Compound, Space group, Case, Method, Remark, Result
TaPt₃ on a diamond(001) substrate, -, -, ML-r2SCAN, -, interface energy per unit area 4.55 J m⁻²
ErGa₂ on a Ge(001) substrate, -, -, ML-r2SCAN with HSE06 band edges, this method failed a lab check; 4f levels left out, Φ_Bn 0.30 eV
ErSi on a CdZnTe₂(110) substrate, -, -, ML-r2SCAN with HSE06 band edges, this method failed a lab check; 4f levels left out, Φ_Bn 0.34 eV
TiSnWI₂O₁₁, "Cmc2₁, #36", -, ML-r2SCAN, -, static relative permittivity 32.7
K4NaInS4, I222, -, ML-r2SCAN+rVV10, -, estimated energy band gap 2.93 eV
Sc₄Be₂SiGeTe₁₂, "P2₁/c, #14", -, ML-HSE06, -, estimated energy band gap 0.80 eV
Ni₃Ge, "P6₁22, #178", -, ML-r2SCAN, -, orientation-averaged linear expansion coefficient α(300 K) 12.2 ppm/°C
Ru3Ir, Pmmn, -, ML-r2SCAN, -, electrical resistivity at 300 K 8.3 μΩ·cm
monolayer ZrSe3 on IrO2(110), -, -, ML-r2SCAN+rVV10, -, ideal work of separation (unrelaxed) 1.12 J m⁻²
ZrO2, P21/c, Dy on Zr's site, ML-r2SCAN, further charges may be stable; 4f levels left out, (0/−) defect level above the top of the valence band 0.62 eV
K₅TcO₄F₂, "P3m1, #156", -, ML-r2SCAN, -, CBM effective mass 5.2 m0
R-3m PtTe(0001) on P63/mmc Tb(0001), -, -, ML-r2SCAN+rVV10, this method failed a lab check, ideal work of separation 2.29 J m⁻²
amorphous In₀.₅₅Al₀.₁₇Sn₀.₁₄Ge₀.₁₄Ox, -, -, ML-r2SCAN+rVV10, a learned potential made the glass, formation energy per atom -2.00 eV atom⁻¹
Sc₂TiO₅, "Pnma, #62", -, ML-r2SCAN, -, static relative permittivity 27.0
Nb₂GaB, "P6₃/mmc, #194", -, ML-r2SCAN, -, orientation-averaged linear expansion coefficient α(300 K) 6.8 ppm/°C
Ta₄Pb, "P4/nmm, #129", -, ML-r2SCAN, -, B_0 85 GPa
(011̄2) Ti₂GeC surface, "P3̄m1, #164", -, ML-r2SCAN, -, surface formation energy 1.70 J m⁻²
La₁₂Gd₄Ge₃Pt₃O₃₄, "P1̄, #2", -, ML-r2SCAN+U and HSE06, -, high-frequency relative permittivity 4.40
In0.25Ga0.75As0.25Sb0.75/In0.4375Ga0.5625Sb on In0.75Al0.25Sb(001), -, -, ML-HSE06 + SOC, this method failed a lab check, conduction band discontinuity ΔE_c (positive if higher in In₀.₄₃₇₅Ga₀.₅₆₂₅Sb) 0.26 eV
YWGe, Pnma, -, ML-PBEsol, -, B_0 138 GPa
ZrSiSe/1L PdS₂ contact, -, -, ML-r2SCAN+rVV10 with HSE06 band edges, this method failed a lab check, Φ_Bn 0.92 eV
RuZn₃ on a CdS(0001) substrate, -, -, ML-r2SCAN, -, interface energy per unit area 0.53 J m⁻²
crystalline Nb₃Sn electrode on amorphous Al₂O₃, -, -, ML-r2SCAN, a learned potential made the glass; this method failed a lab check, eWF 4.02 eV
Tl₃InFe₂Mo₂O₁₅, "R3, #146", -, ML-r2SCAN+rVV10, -, modulus of rigidity 41.0 GPa